A machine-learned model estimated all of the following values to approximate the stated functional; they are not calculations or measurements. Some random noise has been added.

For B occupying one Si site at the interface that Si(110) forms with NbB2 (remark: an idealized interface), the segregation energy per atom (most stable interface position minus a position inside the semiconductor) at the surrogate r2SCAN level of theory is about -0.64 eV.
Note that the surrogate r2SCAN interface segregation energy (lowest-energy interface site minus semiconductor bulk site) for the Zn_i defect at the boundary between Si(111) and a film of Ti3Pt5 (remark: an idealized interface) is -2.54 eV.
For As occupying one Si site at the plane of contact between Re and Si(110) (remark: an idealized interface), surrogate r2SCAN gives the segregation energy (negative when the best interface site is more stable than a site inside the semiconductor) as -0.6 eV.
At the surrogate r2SCAN level, the bulk-to-interface segregation energy for the amorphous Hf0.6Mg0.4O1.6/Si(001) heterointerface hosting an interstitial Ni atom (remark: an idealized interface; a learned potential made the glass) is about 0.4 eV.
Here the dopant segregation energy for the Ru interstitial at the junction of TaC and Si(001) (remark: an idealized interface) is given by surrogate r2SCAN as -3.0 eV.
For the best-site segregation energy for interstitial Mn at the boundary between Ge(110) and a film of ZrSi2 (remark: an idealized interface), the surrogate r2SCAN value is -4.48 eV.
We report the surrogate r2SCAN minimum segregation energy (interface minus semiconductor interior, at the most favourable site) for one Te atom in place of a host Si atom at the interface of ZrGe2 (C49) on SiGe(110) (remark: an idealized interface) as about -1.8 eV.
For the segregation energy (dopant energy at the best interface site minus that inside the semiconductor) for an extra Ni atom between lattice sites at the boundary between Si(001) and a film of Pb (fcc) (remark: an idealized interface), the surrogate r2SCAN value is about -1.2 eV.
In surrogate r2SCAN, the dopant segregation energy (positive if the dopant prefers the semiconductor interior to every interface site) associated with Pd at an interstitial site at the interface of Ge(111) with an overlayer of MoSi2 (remark: an idealized interface) is about -1.77 eV.
Within surrogate r2SCAN, the segregation energy for Zn on the Si sublattice at the junction of LaGa2 and Si(001) (remark: an idealized interface) comes to -1.87 eV.
Note that the surrogate r2SCAN best-site segregation energy (interface minus semiconductor interior) for interstitial Pt at the buried interface of V3Ge (relaxed from COD 1538974)-covered Si(001) (remark: an idealized interface) is about -2.5 eV.
As for C substituting for Si at the buried interface of amorphous Hf0.5Zr0.5O1.45N0.36-covered Si(001) (remark: an idealized interface; a learned potential made the glass), the segregation energy (best interface site versus semiconductor bulk, negative values favour pile-up) with surrogate r2SCAN comes out at -0.87 eV.
The table lists the surrogate r2SCAN segregation energy (energy change on moving the dopant from inside the semiconductor to its most stable interface site) for substitutional Ga on the Si site located at the SiGe(110)/Lu (hcp) boundary (remark: an idealized interface) as -0.9 eV.
The segregation energy (dopant energy at the best interface site minus that inside the semiconductor) for As occupying one Si site placed at the PtGe-on-Si(111) interface (remark: an idealized interface), according to surrogate r2SCAN, is -0.53 eV.
